Properties predicted by machine learning for materials that may not exist

amorphous Al69Si31 oxynitride with 9% N was studied in ML-r²SCAN (remark: a learned potential made the glass), where its predicted Eg including tail states equals 3.74 eV.
Ba4La6Ti3Ga6Pt11 (Immm, no. 71) was studied in ML-r²SCAN, where its B0 equals 68 GPa.